Estimates, from a fitted model

For each compound: ML-estimated temperature of fusion [K]; ML-estimated highest phonon frequency [cm⁻¹]; ML-estimated formation enthalpy [eV/atom]; ML-estimated modulus of rigidity [GPa]; ML-estimated Debye temperature [K]
Ta2Zn4O9 (tantalum zinc oxide) 1694, 811, -2.4, 55, 390
As4Ca5 1810, 265, -1.3, 29, 296
BrCl5 189, 485, -0.14, 4.1, 142
ScRh2 intermetallic 1933, 287, -0.66, 71, 347
Pt2O (platinum oxide) (space group #58) 1465, 505, -0.13, 45, 221
Sb2Ni3OsO 1386, 436, -0.40, 44, 246
AgAuO2 993, 596, -0.13, 21, 194
TlI3 487, 153, -0.34, 5.8, 92.1
ClSeCNi 795, 1305, -0.20, 13, 192
GeO 1023, 571, -1.4, 33, 380
HfZnAs2 (hafnium zinc arsenide) 1601, 237, -0.70, 40, 274
Cs17Pt4 intermetallic 506, 132, -0.07, 1.8, 57.0
K3Cd2 485, 133, -0.05, 3.6, 124
Na3SF9 540, 830, -2.5, 10, 279
Na0.14Rb0.86AsO2 833, 796, -1.7, 14, 229
Rb3SmCl6 (rubidium samarium chloride) 1065, 256, -2.4, 7.6, 160